Estimated by a model fitted to DFT

- Fm-3m YP(100) grown on F-43m InP(100): estimated r2SCAN+rVV10 (remark: this method failed a lab check: work of separation) work of interfacial separation 1.32 J/m2
- I4/mcm CoSn2(100) grown on P63/mcm Y5Si3(10-10): estimated r2SCAN+rVV10 work of interfacial separation 2.48 J/m2
- P63/mmc Pt2B(0001) grown on I4/m Zr5Te4(110): estimated r2SCAN+rVV10 work of interfacial separation 2.19 J/m2
- Pd(001) on ZnTiO3(10−14) (ilmenite structure): estimated r2SCAN+rVV10 (remark: this method failed a lab check: a work of adhesion's change between two substrates) work of separation (WoS) 1.24 J/m2
- P6422 TaSi2(0001) grown on Pm-3m ScPd3(111): estimated r2SCAN+rVV10 work of interfacial separation 3.96 J/m2
- interface between AgMg(110) and scheelite-structured CaMoO4(001): estimated r2SCAN+rVV10 (remark: this method failed a lab check: a work of adhesion's change between two substrates) work of separation (WoS) 0.69 J/m2
- Be(0001) on La2SiO5(−101) (X1 oxyorthosilicate structure): estimated r2SCAN+rVV10 (remark: this method failed a lab check: a work of adhesion's change between two substrates) work of separation (WoS) 0.99 J/m2
- Pnnm CuSe2(010) grown on R-3c LaCuO3(01-12): estimated r2SCAN+rVV10 work of interfacial separation 0.98 J/m2
- Fm-3m LaSe(100) grown on Fm-3m Au(111): estimated r2SCAN+rVV10 work of interfacial separation 1.99 J/m2
- Fd-3m SrPd2(100) grown on Pm-3m KMgF3(110): estimated r2SCAN+rVV10 (remark: this method failed a lab check: work of separation) work of interfacial separation 0.72 J/m2
- Al3Sc(111) on Na2O(111) (antifluorite structure): estimated r2SCAN+rVV10 (remark: this method failed a lab check: a work of adhesion's change between two substrates) work of separation (WoS) 0.45 J/m2
- P63/mmc Tm(10-11) grown on R-3 CaSnO3(10-14): estimated r2SCAN+rVV10 (remark: this method failed a lab check: work of separation) work of interfacial separation 3.69 J/m2